Calculated results with some random noise added

Formula; Symmetry; Case; Method; Remark; Result
zinc-blende SiGe; F-43m; Si vacancy, an ordered alloy; approximate HSE06; -; E(-2/-3) − E_VBM 1.46 eV
bixbyite Y2O3; -; H interstitial beside Zr replacing an Y atom; approximate HSE06; -; neutral binding energy 3.48 eV
wurtzite AlN; P63mc; hafnium atom occupying an aluminum site paired with yttrium on the aluminum site; approximate HSE06; -; stabilization energy of the pair in Hf_Al(+1) + Y_Al(0) → Hf_Al–Y_Al(+1) 0.22 eV
zircon, ZrSiO4; -; Zr vacancy; approximate HSE06; "the host may rearrange around v_Zr(+1); a lower state of v_Zr(+1) may be missing; the host may rearrange around v_Zr(0)"; ε(+1/0) − E_V 1.47 eV
wurtzite GaN; -; empty Ga lattice site immediately neighbouring substitutional Sc on the Ga site; approximate HSE06; Sc_Ga–v_Ga can rearrange into a lower defect; +1/0 level relative to the VBM 0.58 eV
CuAu-I ordered InGaAs2; P-4m2; Te on As's site next to a vacancy of Ga, an ordered alloy; approximate HSE06; -; transition level above valence band (-1/-2) 0.62 eV
c-Si; -; complex of substitutional zinc on the silicon sublattice and a nickel atom at an interstitial site; approximate HSE06; -; binding energy (Fermi level at mid-gap) 1.05 eV
h-BN; P63/mmc; B substituting for N next to a missing N atom; approximate HSE06; B_N–v_N(-2) has rearranged away from the named sites; charge-conserving binding energy for B_N(-1) + v_N(-1) → B_N–v_N(-2) 0.64 eV
2H-WSe2; -; complex of one H atom in an interstitial position and a vacancy on the W sublattice at nearest-neighbour separation; approximate HSE06; -; location of ε(-1/-2) above the valence band edge 1.19 eV
cubic BAs; -; first-neighbour pair formed by a vacancy on the B sublattice and As occupying one B site; approximate HSE06; -; binding energy in the neutral charge state 2.64 eV
zinc-blende CdTe; F-43m; As at a Te site paired with P at a Te site; approximate HSE06; -; defect-pair binding energy for As_Te(-1) + P_Te(-1) → As_Te–P_Te(-2) -0.18 eV
GaSb-I; -; Te_Sb-V_Ga pair; approximate HSE06; -; transition level above valence band (0/-1) 0.48 eV
beta-Si3N4; P63/m; nearest-neighbor pair of a Ti_Si substitution and a Si_N substitution; approximate HSE06; some electrons of Si_N–Ti_Si(-3) may be the host's own; fixed-charge binding energy (q = -3) -0.06 eV
wurtzite BeO; -; V_Be defect directly beside one B atom in place of a host Be atom; approximate HSE06; -; neutral-state association energy 7.37 eV
4H-SiC; -; Al on the Si sublattice adjacent to O occupying one C site; approximate HSE06; -; thermodynamic charge transition level (0/-1) from the valence band 2.87 eV
hexagonal La2O3; P-3m1; N_O-H_i complex; approximate HSE06; "N_O–H_i(+5) may not be converged; N_O(+4) may not be converged"; binding energy of the pair in charge state +5 -0.38 eV
sinoite (Si2N2O); -; 1NN complex of N substituting for O with N occupying one O site; approximate HSE06; -; energy lowering upon pairing, N_O(-1) + N_O(-1) → N_O–N_O(-2) -0.57 eV
2H-WS2; P63/mmc; nearest-neighbour configuration of substitutional Nb on the W site and a vacant W site; approximate HSE06; -; binding energy evaluated at the valence band's top 0.22 eV
HfZrO4; Pc; nearest-neighbor pair of substitutional La on the Hf sublattice and a F_O substitution, an ordered alloy; approximate HSE06; -; transition level above valence band (-1/-2) 5.2 eV
alpha-quartz SiO2; P3221; Mg on Si's site next to N on O's site; approximate HSE06; Mg_Si–N_O can rearrange into a lower defect; transition level below conduction band (+1/0) 5.44 eV
β-Ga2O3; C2/m; O_i defect with Al occupying one Ga site as its nearest neighbour; approximate HSE06; -; +1/0 level relative to the VBM 1.48 eV
hafnon (HfSiO4); -; B occupying one Si site in the first coordination shell of substitutional Ti on the Hf site; approximate HSE06; -; fixed-charge binding energy for B_Si(0) + Ti_Hf(0) → B_Si–Ti_Hf(0) -0.18 eV
TaN; -; Au_Ta bound to a nearest-neighbour Ta vacancy, WC-type; approximate r2SCAN; -; migration enthalpy (within the (0 0 1) plane) 2.93 eV
diamond; -; B_C bound to a nearest-neighbour C vacancy in the -1 charge state, unpaired electrons: 2; approximate r2SCAN; -; long-range migration barrier (in all three dimensions) 4.39 eV